# Estimates from a network trained on simulations for real and hypothetical materials (not calculations)

ML-r2SCAN+rVV10 gives IrO2 (110) on a Mg2NF (001) substrate (remark: this method failed a lab check) a work of interfacial separation of 1.85 J/m². ML-r2SCAN+rVV10 gives Ni3P (101) on a BiGaO3 (001) substrate (remark: this method failed a lab check) a work of interfacial separation of 1.36 J/m². ML-r2SCAN+rVV10 predicts that Pd16S7 (110) on an InGaAs2 (100) [zincblende (110)] substrate (remark: this method failed a lab check) has a work of interfacial separation of 1.87 J/m². ML-r2SCAN+rVV10 gives Fm-3m Pt(111) on P4/nmm Ba2OTe(001) (remark: this method failed a lab check) a work of interfacial separation of 1.32 J/m². ML-r2SCAN+rVV10 gives LaPb3 (111) on a PrCuS2 (011) substrate (remark: this method failed a lab check) a work of interfacial separation of 0.82 J/m². ML-r2SCAN+rVV10 predicts that ZnTe (111)B on a V2O5 (001) substrate (remark: this method failed a lab check) has a work of interfacial separation of 0.46 J/m². ML-r2SCAN+rVV10 gives Mg (10-10) on a SiS2 (110) substrate (remark: this method failed a lab check) a work of interfacial separation of 0.18 J/m². ML-r2SCAN+rVV10 gives Fm-3m Xe(100) on I-42m Cu2CdSiTe4(001) (remark: this method failed a lab check) a work of interfacial separation of 0.17 J/m². ML-r2SCAN+rVV10 gives YNi2 (111) on a CaF2 (111) substrate (remark: this method failed a lab check) a work of interfacial separation of 0.80 J/m². ML-r2SCAN+rVV10 predicts that Pr2O2S (01-11) on a ZnO (11-20) substrate, lattice match 3 (remark: this method failed a lab check) has a work of interfacial separation of 1.32 J/m². ML-r2SCAN+rVV10 gives V2O5 (001) on a Zr3Ge (110) substrate, lattice match 2 (remark: this method failed a lab check) a work of interfacial separation of 5.09 J/m². ML-r2SCAN+rVV10 gives Co2Al9 (001) on a Mo2GaC (0001) substrate (remark: this method failed a lab check) a work of interfacial separation of 4.48 J/m². ML-r2SCAN+rVV10 predicts that Nb5N6 (0001) on a SiO2 (101) (I-42d) substrate (remark: this method failed a lab check) has a work of interfacial separation of 2.39 J/m². ML-r2SCAN+rVV10 gives PrH2 (111) on a BaSnO3 (100) substrate (remark: this method failed a lab check) a work of interfacial separation of 2.25 J/m². ML-r2SCAN+rVV10 gives Bi2GeTe4 (0001) on a Ni (111) substrate (remark: this method failed a lab check) a work of interfacial separation of 1.53 J/m². ML-r2SCAN+rVV10 predicts that I41/amd Sn(100) on P63/mmc Nb2GaC(0001) (remark: this method failed a lab check) has a work of interfacial separation of 3.34 J/m². ML-r2SCAN+rVV10 gives P-3m1 ZrS2(0001) on Pm-3m KZnF3(110) (remark: this method failed a lab check) a work of interfacial separation of 0.26 J/m². ML-r2SCAN+rVV10 gives GdScO3 (100) on a CuBS2 (101) substrate (remark: this method failed a lab check) a work of interfacial separation of 1.25 J/m². ML-r2SCAN+rVV10 gives I41/a SrMoO4(001) on Pnma Cr3C2(001) (remark: this method failed a lab check) a work of interfacial separation of 2.05 J/m². ML-r2SCAN+rVV10 predicts that Si3Ge (110) [diamond structure (100)] on a Mo3Si (100) substrate (remark: this method failed a lab check) has a work of interfacial separation of 3.69 J/m². ML-r2SCAN+rVV10 predicts that Cu2SnTe3 (010) on a Ge2ON2 (110) substrate (remark: this method failed a lab check) has a work of interfacial separation of 0.79 J/m². ML-r2SCAN+rVV10 predicts that TaO2 (100) on a SnS2 (0001) substrate (remark: this method failed a lab check) has a work of interfacial separation of 0.40 J/m². ML-r2SCAN+rVV10 gives Hf2Si (001) on an OsAl2 (001) substrate (remark: this method failed a lab check) a work of interfacial separation of 3.79 J/m². ML-r2SCAN+rVV10 gives P42/mnm ZnF2(100) on Pm-3m SrTiO3(100), fit 4 (remark: this method failed a lab check) a work of interfacial separation of 1.17 J/m².